cubic CaO (100) grown on rock-salt KF (100)
functional: ML-r2SCAN+rVV10 with HSE06 band edges
valence offset (film less substrate): 3.55 eV

orthorhombic LaYO3 (100) grown on monoclinic HfZrO4 (001) [ferroelectric hafnia (100)]
functional: ML-r2SCAN+rVV10 with HSE06 band edges
valence offset (film less substrate): 0.31 eV

cubic MgTe2 (100) grown on cubic BaZrO3 (110)
functional: ML-r2SCAN+rVV10 with HSE06 band edges
valence offset (film less substrate): 2.71 eV

tetragonal AgInS2 (110) grown on orthorhombic Ca2SnO4 (010)
functional: ML-r2SCAN+rVV10 with HSE06 band edges
valence offset (film less substrate): 1.94 eV

Fm-3m SrF2(111) on F-43m CdSe(100), fit 3
functional: ML-r2SCAN+rVV10 with HSE06 band edges
valence offset (film less substrate): -4.30 eV

cubic LiCl (100) grown on tetragonal Sr4As2O (001)
functional: ML-r2SCAN+rVV10 with HSE06 band edges
valence offset (film less substrate): -3.87 eV

X1-La2SiO5 (100) grown on cubic KCl (100), lattice match 2
functional: ML-r2SCAN+rVV10 with HSE06 band edges
valence offset (film less substrate): 0.90 eV

rhombohedral CaMgC2O6 (10-14) grown on TiO2 (101) (P4_2/mnm)
functional: ML-r2SCAN+rVV10 with HSE06 band edges
valence offset (film less substrate): -1.13 eV